Task: estimate the ML-r²SCAN+rVV10 result for amorphous Si64Y22Cu14 oxynitride with 18% N (remark: a learned potential made the glass).
Answer: tensile modulus 99 GPa

Q: What does ML-r2SCAN meta-GGA give for magnesium-nickel-barium amorphous alloy (64 at.% Mg, 19 at.% Ni and 17 at.% Ba) (remark: a learned potential made the glass; the modulus is about 15% above a fully relaxed glass's)?
A: The tensile modulus is 32.9 GPa.

Task: estimate the ML-r²SCAN+rVV10 result for a-Si₂₃.₃Y₁₃Al₃.₂O₄₀N₂₀.₆ (remark: a learned potential made the glass).
Answer: tensile modulus 124 GPa

Q: What does ML-r²SCAN+rVV10 give for a-Ga₂₈.₆Al₁₆.₈O₂₇.₃N₂₇.₃ (remark: a learned potential made the glass)?
A: The tensile modulus is 152 GPa.

Task: estimate the ML-r²SCAN+rVV10 result for a-La₃₆.₄Bi₃.₆O₆₀ (remark: a learned potential made the glass).
Answer: tensile modulus 72 GPa

Task: estimate the ML-r²SCAN+rVV10 result for amorphous niobium-silicon-oxygen (51 at.% Nb, 43 at.% Si and 6 at.% O, 2.881 g/cm3) (remark: a learned potential made the glass).
Answer: tensile modulus 222 GPa

Q: What does ML-r²SCAN+rVV10 give for amorphous silicon-antimony-selenium (23 at.% Si, 44 at.% Sb and 33 at.% Se) (remark: a learned potential made the glass)?
A: The tensile modulus is 27.0 GPa.

Task: estimate the ML-r²SCAN+rVV10 result for amorphous Sn71Ga14B15 oxide (remark: a learned potential made the glass).
Answer: tensile modulus 121 GPa

Task: estimate the ML-r²SCAN+rVV10 result for a-Al₂₃.₉Zr₁₇.₃O₃₅.₉N₂₃ (remark: a learned potential made the glass).
Answer: tensile modulus 160 GPa

Q: What does ML-r²SCAN+rVV10 give for amorphous Se70Mg26W4 oxynitride with 66% N (remark: a learned potential made the glass)?
A: The tensile modulus is 47.6 GPa.

Task: estimate the ML-r²SCAN+rVV10 result for amorphous C66Al23Sc8Y3 oxynitride with 9% N (remark: a learned potential made the glass).
Answer: tensile modulus 65 GPa

Task: estimate the ML-r²SCAN+rVV10 result for a-Si₂₅.₅Bi₉.₄O₆₅.₁ (remark: a learned potential made the glass).
Answer: tensile modulus 56 GPa

Q: What does ML-r²SCAN+rVV10 give for a-Zr₁₈.₄Si₇.₈Al₄.₈Ti₃.₁O₆₅.₉ (remark: a learned potential made the glass)?
A: The tensile modulus is 116 GPa.

Task: estimate the ML-r²SCAN+rVV10 result for amorphous Si84Ca16 oxynitride with 22% N (remark: a learned potential made the glass).
Answer: tensile modulus 94 GPa

Q: What does ML-r²SCAN+rVV10 give for a-Zr₁₅.₇Y₁₀Hf₅.₄La₄.₇O₆₄.₂ (remark: a learned potential made the glass)?
A: The tensile modulus is 124 GPa.

Q: What does ML-r²SCAN+rVV10 give for a-Ti₂₅.₉Hf₃.₉Ta₃O₆₇.₂ (remark: a learned potential made the glass)?
A: The tensile modulus is 124 GPa.

Q: What does ML-r²SCAN+rVV10 give for a-Ge₁₉.₁Hf₁₆.₉O₄₈N₁₆ (remark: a learned potential made the glass)?
A: The tensile modulus is 116 GPa.

Q: What does ML-r²SCAN+rVV10 give for a-La₁₄Sn₁₀.₆Al₇.₂In₆.₁O₆₂.₁ (remark: a learned potential made the glass)?
A: The tensile modulus is 100 GPa.

Q: What does ML-r²SCAN+rVV10 give for amorphous copper-oxygen (35 at.% Cu and 65 at.% O, 2.601 g/cm3) (remark: a learned potential made the glass)?
A: The tensile modulus is 128 GPa.

Task: estimate the ML-r²SCAN+rVV10 result for amorphous Si78Fe17Ca5 oxynitride with 19% N (remark: a learned potential made the glass).
Answer: tensile modulus 91 GPa

Q: What does ML-r²SCAN+rVV10 give for a-Si₂₄.₇B₇.₅P₂.₁O₆₅.₈ (remark: a learned potential made the glass)?
A: The tensile modulus is 52.2 GPa.

Q: What does ML-r²SCAN+rVV10 give for a-Al₃₅.₇Hf₁₀.₁O₁₅.₂N₃₉ (remark: a learned potential made the glass)?
A: The tensile modulus is 197 GPa.

Task: estimate the ML-r²SCAN+rVV10 result for amorphous B36Al35Si29 oxynitride with 17% N (remark: a learned potential made the glass).
Answer: tensile modulus 90 GPa

Q: What does ML-r²SCAN+rVV10 give for amorphous Ca77P23 oxide (remark: a learned potential made the glass)?
A: The tensile modulus is 69 GPa.